{"formula": "ZnBeTe2", "sg": "Pmc21", "xc": "ML-r2SCAN", "remark": "without LO-TO splitting", "ω_max(Γ) [cm^-1]": 468}
{"formula": "C10H5IO3", "sg": "P-1, No. 2", "xc": "ML-r2SCAN+rVV10", "remark": "without LO-TO splitting", "ω_max(Γ) [cm^-1]": 3085}
{"formula": "CaLa4Y3Te8", "sg": "R-3m, No. 166", "xc": "ML-r2SCAN+rVV10", "remark": "without LO-TO splitting", "ω_max(Γ) [cm^-1]": 183}
{"formula": "high carnegieite (NaAlSiO4)", "xc": "ML-r2SCAN", "remark": "without LO-TO splitting", "ω_max(Γ) [cm^-1]": 1125}
{"formula": "CsLi3Y2S5", "sg": "Cmcm, No. 63", "xc": "ML-r2SCAN", "remark": "without LO-TO splitting", "ω_max(Γ) [cm^-1]": 432}
{"formula": "Ca6U6Co3Te3S18O16", "sg": "P31m, No. 157", "xc": "ML-r2SCAN+U", "remark": "without LO-TO splitting", "ω_max(Γ) [cm^-1]": 717}
{"formula": "nickel phosphorus triselenide", "sg": "R-3, No. 148", "xc": "ML-r2SCAN+rVV10", "remark": "without LO-TO splitting", "ω_max(Γ) [cm^-1]": 492}
{"formula": "ordered Mg0.5Zn0.5S", "sg": "P3m1, No. 156", "xc": "ML-r2SCAN", "remark": "without LO-TO splitting", "ω_max(Γ) [cm^-1]": 362}